Learned estimates of DFT results for known or invented materials (not first-principles results):

| Compound | Symmetry | Case | Functional | Remark | Result |
|---|---|---|---|---|---|
| Tl2Ge3O9 | C222, #21 | - | ML-PBEsol+U | - | static dielectric constant 14 |
| Sr2Ca2Be21Co3Ge | P-31m, #162 | - | ML-r2SCAN | - | estimated band gap 0.0 eV |
| amorphous Al70Hf30 oxynitride with 5% N | - | - | ML-r²SCAN with HSE06's shift | a learned potential made the glass; this method failed a lab check | estimated Tauc gap 5.3 eV |
| Sc3RuC4/In2AsP (001) | - | - | ML-r²SCAN with HSE06 band edges | this method failed a lab check | electron barrier -0.3 eV |
| FrLa2CuS4 | Cmcm, #63 | - | ML-r²SCAN+rVV10 | - | estimated band gap 1.2 eV |
| CdZnSe2 | Pna2_1, #33 | Li atom occupying a Cd lattice site (LiCd) | ML-HSE06 | further charges may be stable | transition level above valence band (0/-1) 0.1 eV |
| Hf (0001)/LaGaO3 (120) (orthorhombic perovskite type) | - | - | ML-r²SCAN+rVV10 with HSE06 band edges | - | electron barrier 1.6 eV |
| Ga26BiAs27 | F-43m, #216 | - | ML-HSE06 | - | formation energy -0.4 eV/atom |